Surrogate-model predictions

- gallium mononitride, Mn–C complex (Mn_i–C_Ga): ML-estimated HSE (remark: shallow levels aren't counted) transition level above valence band (+2/+1) 2.16 eV
- monoclinic hafnium(IV) oxide, Li–Si complex (Li_i–Si_Hf): ML-HSE (remark: shallow levels aren't counted) transition level above valence band (0/-1) 4.63 eV
- 4H-SiC [P63mc], Ti on Si's site next to interstitial Cl: estimated HSE (remark: shallow levels aren't counted) transition level above valence band (0/-1) 2.5 eV